Provenance: each value below was estimated by a machine-learned model emulating the named method, and none was calculated or measured. Some random noise has been added.

In the surrogate r2SCAN+rVV10 description of a film of Al(001) on C40-type TaSi2(11-21) with 9.6e14 O atoms per square centimetre at the interface (remark: this method has passed no lab check, and failed one on pairs that react), the relaxed work of separation is 0.89 J m⁻².
With surrogate r2SCAN+rVV10, the interfacial work of separation for the Fe(110)/rock salt-type HfC(001) stack with 10.7 C atoms per square nanometre between the layers (remark: this method has passed no lab check, and failed one on pairs that react) is 3.34 J m⁻².
For the dopant segregation energy (best interface site relative to the semiconductor interior, negative if the interface is preferred) of the S_i defect at the interface between Ti (hcp) and Si(110) (remark: an idealized interface), surrogate r2SCAN yields -3.4 eV.
For B occupying one Si site at the interface that Si(100) forms with LaZn (relaxed from COD 9008827) (remark: an idealized interface), the surrogate r2SCAN dopant segregation energy is -0.90 eV.
Density functional theory with surrogate r2SCAN puts the energy of segregation (dopant at the optimal interface site minus dopant in the semiconductor) for interstitial Al located at the Ge(110)/Re boundary (remark: an idealized interface) at -3.1 eV.
The entry for a substitutional O dopant neighboring interstitial Zn in Si records the surrogate HSE06 binding energy (positive if they attract) (between neutral defects) as 3.10 eV.
For a system consisting of the Cu(001)/calcite-type MgCO3(10-14) stack with Ti at a dose of 1.1e15 cm^-2 between the layers (remark: not checked against measurements), the surrogate r2SCAN relaxed adhesion energy (work per area to split the interface, minimized over which surface keeps the impurity) is 2.2 J m⁻².
The surrogate HSE06 prediction for the pairing energy (neutral defects, positive = bound) of the Sn(Si)–Nb(Si) complex in zinc-blende SiGe (alloy in an ordered configuration) is 0.7 eV.
Note that the surrogate r2SCAN interface segregation energy (lowest-energy interface site minus semiconductor bulk site) for Re on Si(111) with the Ti interstitial at the interface (remark: an idealized interface) is -0.99 eV.
We consider a cluster of three B substituted next to a vacancy in diamond cubic Si (Fd-3m) with the Zn_i defect attached, for which the surrogate HSE06 interstitial detachment energy (cost of moving the added interstitial far from the cluster, all species neutral) is about 4.4 eV.
Turning to a vacancy of Ge next to interstitial Zn in zinc-blende SiGe (F-43m, an ordered alloy), the surrogate HSE06 pair binding energy for neutral defects (positive if bound) amounts to 4.3 eV.
The table lists the surrogate HSE06 binding energy E_b (energy cost of separating the pair) for neutral defects for the Cr_i–F_O complex in ferroelectric orthorhombic hafnium oxide as 0.3 eV.
The surrogate HSE06 number for the overall cluster binding energy (all species neutral, positive when more stable than the fully separated parts) of a single P2AlV defect in diamond cubic Si (Fd-3m) is about 4.5 eV.
The work of separation (relaxed separated slabs minus the joined interface, per unit area, with the impurity on its preferred side) obtained with surrogate r2SCAN for NiAl(110) on anti-rutile-type Ti2N(110) with Cr at a dose of 4.8e14 cm^-2 between them (remark: not checked against measurements) is 3.06 J m⁻².
Surrogate r2SCAN+rVV10 | Rh(111) on delafossite-type PdCoO2(01-12) with B at 2/3 monolayer coverage trapped beneath the film (remark: this method has passed no lab check, and failed one on pairs that react) | relaxed separation work (lower of the values for leaving the impurity on the film or on the substrate) | 2.7 J m⁻²
If you need the interfacial segregation energy for the Al_i defect at the interface between La and Ge(110) (remark: an idealized interface), surrogate r2SCAN gives -3.35 eV.
